A fitted model's guesses (not simulated directly).

Task: estimate the ML-r²SCAN+rVV10 with HSE06 band edges result for the tetragonal Ni3P (110)/hexagonal SrIn2P2 (10-10) interface (remark: this method failed a lab check).
Answer: n-type Schottky barrier 1.35 eV

Q: What does ML-r²SCAN with HSE06 band edges give for Sb_Ge in germanium (Fd-3m, No. 227) (remark: further charges may be stable)?
A: The transition level ε(+/0) measured from the VBM is 0.90 eV.

Task: estimate the ML-r²SCAN+rVV10 with HSE06 band edges result for Pca21 HfO2(100) on F-43m GaN(110), fit 3.
Answer: valence band offset ΔEv (positive if lower in GaN) -1.64 eV

Q: What does ML-r2SCAN give for SrLa4Ag3Pt2 (P4/mmm, No. 123)?
A: The plasma frequency ωp is 3.60 eV.

Q: What does ML-r2SCAN give for the (21-31) surface of K3ScAs6Se12 (P-3)?
A: The IP is 5.01 eV.

Task: estimate the ML-r²SCAN+rVV10 result for GeSb glass (atomic ratio Ge:Sb = 8:92) (remark: a learned potential made the glass).
Answer: E_form 0.12 eV/atom

Task: estimate the ML-HSE06 result for the GeAs2Se4(010) surface (Cm, No. 8) (from the bulk band edges).
Answer: IP 5.14 eV

Task: estimate the ML-r2SCAN result for the Ti2TcAl(111) surface (Fm-3m, No. 225).
Answer: surface energy σ 2.40 J/m^2

Q: What does ML-r²SCAN, quasi-harmonic to first order give for Ti6Ag7Ga16 (Fm-3m, No. 225)?
A: The mean linear thermal expansion coefficient at 300 K from r2SCAN is 16.6 ppm/K.

Task: estimate the ML-r2SCAN result for SiBPN4 (R3, No. 146).
Answer: effective mass of electrons 1.30 m_0

Task: estimate the ML-r²SCAN+rVV10 with HSE06 band edges result for V_Ag in Cs2Rb2TlAgBiSb (P21/c, No. 14) (at the defect's most favorable μ limit) (remark: further charges may be stable).
Answer: midgap formation energy 0.60 eV

Q: What does ML-r2SCAN give for Ru3Pd2Ga3 (Immm)?
A: The shear elastic modulus is 81 GPa.

Task: estimate the ML-r2SCAN result for Pt2Ga3 on Si(111).
Answer: areal energy density of the interface 0.44 J/m^2

Task: estimate the ML-HSE06 result for Sn7SbO16 (Immm, No. 71).
Answer: predicted band gap 0.00 eV

Q: What does ML-r²SCAN+rVV10 give for Pm-3m HfRu(110) on I4/mmm Ca4Bi2O(001), fit 2 (remark: this method failed a lab check)?
A: The separation work is 1.59 J/m^2.

Q: What does ML-r²SCAN+rVV10 give for N15H14O7 (P21, No. 4)?
A: The hole eff. mass is 18.7 m_0.